Surrogate-model predictions

{"formula": "Fd-3m HfMo2(110) on Ima2 Ca2Al2O5(010)", "xc": "estimated r2SCAN+rVV10", "remark": "this method failed a lab check: work of separation", "work of separation W_sep [J m⁻²]": 2.44}
{"formula": "R-3m KErTe2(0001) on R-3m Bi2Te2Se(0001)", "xc": "estimated r2SCAN+rVV10", "work of separation W_sep [J m⁻²]": 0.31}
{"formula": "YPd3(100) [Pm-3m] deposited on Ba2SnO4(001) [I4/mmm]", "xc": "estimated r2SCAN+rVV10", "remark": "this method failed a lab check: work of separation", "work of separation W_sep [J m⁻²]": 1.92}
{"formula": "PtSn(10-11) [P63/mmc] deposited on CdCl2(0001) [R-3m]", "xc": "estimated r2SCAN+rVV10", "remark": "this method failed a lab check: work of separation", "work of separation W_sep [J m⁻²]": 0.42}
{"formula": "NbIr(110) [P4/mmm] deposited on Ba3SnO(110) [Pm-3m]", "xc": "estimated r2SCAN+rVV10", "work of separation W_sep [J m⁻²]": 1.63}
{"formula": "Cu(100) [Fm-3m] deposited on Nb3Se4(11-20) [P63/m]", "xc": "estimated r2SCAN+rVV10", "work of separation W_sep [J m⁻²]": 1.22}
{"formula": "SrGa4(112) [I4/mmm] deposited on LiF(100) [Fm-3m]", "xc": "estimated r2SCAN+rVV10", "remark": "this method failed a lab check: work of separation", "work of separation W_sep [J m⁻²]": 0.43}
{"formula": "LaH2(111) [Fm-3m] deposited on Ti(10-11) [P63/mmc]", "xc": "estimated r2SCAN+rVV10", "work of separation W_sep [J m⁻²]": 2.16}
{"formula": "film of Sr(111) on NiGe(011) (MnP structure)", "xc": "estimated r2SCAN+rVV10", "remark": "this method has passed no lab check, and failed one on pairs that react", "work of separation W_sep [J m⁻²]": 2.04}
{"formula": "C2/m TaSb2(20-1) on Fm-3m NaF(100)", "xc": "estimated r2SCAN+rVV10", "remark": "this method failed a lab check: work of separation", "work of separation W_sep [J m⁻²]": 0.24}
{"formula": "P-4m2 HgCdTe2(112) [zincblende (110)] on P-4m2 Ga2AsP(100) [zincblende (110)]", "xc": "estimated r2SCAN+rVV10", "work of separation W_sep [J m⁻²]": 0.64}
{"formula": "Pm-3m LaB6(111) on I4/mmm In(101)", "xc": "estimated r2SCAN+rVV10", "work of separation W_sep [J m⁻²]": 1.04}
{"formula": "Rh(111) on TaN(11−20) (ε-TaN structure)", "xc": "estimated r2SCAN+rVV10", "remark": "this method has passed no lab check, and failed one on pairs that react", "work of separation W_sep [J m⁻²]": 2.95}
{"formula": "ZrSi2(021) [Cmcm] deposited on TaO2(110) [P42/mnm]", "xc": "estimated r2SCAN+rVV10", "work of separation W_sep [J m⁻²]": 1.53}
{"formula": "Cd(0001) on SrF2(111) (fluorite structure)", "xc": "estimated r2SCAN+rVV10", "remark": "this method failed a lab check: a work of adhesion's change between two substrates", "work of separation W_sep [J m⁻²]": 0.32}
{"formula": "Pnma CoB(001) on P63/mmc Hf2S(0001)", "xc": "estimated r2SCAN+rVV10", "work of separation W_sep [J m⁻²]": 5.02}
{"formula": "Sc5Ge3(10-11) [P63/mcm] deposited on Ru(0001) [P63/mmc]", "xc": "estimated r2SCAN+rVV10", "work of separation W_sep [J m⁻²]": 3.39}
{"formula": "Ru4Si3(001) [Pnma] deposited on LaCuO3(01-12) [R-3c]", "xc": "estimated r2SCAN+rVV10", "work of separation W_sep [J m⁻²]": 4.18}
{"formula": "Gd3NbO7(010) [Cmcm] deposited on CaGeN2(001) [I-42d]", "xc": "estimated r2SCAN+rVV10", "work of separation W_sep [J m⁻²]": 1.59}
{"formula": "NbN(10-11) [P-6m2] deposited on BaCu2Se2(001) [Pnma]", "xc": "estimated r2SCAN+rVV10", "remark": "this method failed a lab check: work of separation", "work of separation W_sep [J m⁻²]": 2.76}
{"formula": "Fm-3m NbN(100) on P63/mmc Ti2GaN(10-11)", "xc": "estimated r2SCAN+rVV10", "work of separation W_sep [J m⁻²]": 2.1}
{"formula": "SrO(100) [Fm-3m] deposited on CaMoO4(001) [I41/a]", "xc": "estimated r2SCAN+rVV10", "work of separation W_sep [J m⁻²]": 0.72}
{"formula": "PdTe2(0001) [P-3m1] deposited on Bi(0001) [R-3m]", "xc": "estimated r2SCAN+rVV10", "work of separation W_sep [J m⁻²]": 0.46}
{"formula": "P63/mmc Ti3SiC2(0001) on P63/mmc Ru(10-10)", "xc": "estimated r2SCAN+rVV10", "work of separation W_sep [J m⁻²]": 5.61}
{"formula": "Cu(110) [Fm-3m] deposited on ThIr5(10-10) [P6/mmm]", "xc": "estimated r2SCAN+rVV10", "work of separation W_sep [J m⁻²]": 3.84}
{"formula": "LaNi2(100) [Fd-3m] deposited on NiSb2(010) [Pnnm]", "xc": "estimated r2SCAN+rVV10", "work of separation W_sep [J m⁻²]": 2.77}
{"formula": "Cu(001) on YTaO4(010) (M′-fergusonite structure)", "xc": "estimated r2SCAN+rVV10", "remark": "this method failed a lab check: a work of adhesion's change between two substrates", "work of separation W_sep [J m⁻²]": 0.87}
{"formula": "Li(110) [Im-3m] deposited on KPrS2(0001) [R-3m]", "xc": "estimated r2SCAN+rVV10", "remark": "this method failed a lab check: work of separation", "work of separation W_sep [J m⁻²]": 0.35}
{"formula": "Ni3N(0001) [P6322] deposited on Rh(111) [Fm-3m]", "xc": "estimated r2SCAN+rVV10", "work of separation W_sep [J m⁻²]": 5.11}
{"formula": "Nb2GaC(0001) [P63/mmc] deposited on InPS4(100) [I-4]", "xc": "estimated r2SCAN+rVV10", "remark": "this method failed a lab check: work of separation", "work of separation W_sep [J m⁻²]": 3.14}
{"formula": "R-3c GaF3(01-12) on Fm-3m Rb2SnCl6(100)", "xc": "estimated r2SCAN+rVV10", "work of separation W_sep [J m⁻²]": 0.27}
{"formula": "film of Tl(0001) on Mo2N(100) (anti-anatase structure)", "xc": "estimated r2SCAN+rVV10", "remark": "this method has passed no lab check, and failed one on pairs that react", "work of separation W_sep [J m⁻²]": 1.63}